Values estimated by a neural network for possibly hypothetical materials

ML-r²SCAN+rVV10 with HSE06 band edges predicts that a HfIr3(100)/AlTaO4(010) stack (remark: this method failed a lab check) has an n-SBH of 0.90 eV.
ML-r²SCAN+rVV10 with HSE06 band edges predicts that P21/c MoO2(10-1) on Fm-3m Rb2Se(110) (remark: this method failed a lab check) has an n-SBH of 1.41 eV.